Machine-learning estimates for known or invented materials.

ML-r2SCAN shifted to the HSE06 gap run on Au6Ge2S7 (space group C2/c) finished: refractive index n (λ → ∞) = 2.68
ML-r2SCAN shifted to the HSE06 gap run on AgPuMoO4(SeO4) (space group I-4) finished: energy at which direct absorption first reaches 1 per micrometre = 2.59 eV
ML-r²SCAN run on monoclinic Ta₁₂WO₃₃ (space group No. 5) finished: position of the strongest infrared absorption band = 574 1/cm
ML-r2SCAN+rVV10 run on tetragonal Al₄SnSb₂Te(101) surface (space group No. 111), from the bulk band edges finished: electron affinity χ = 3.78 eV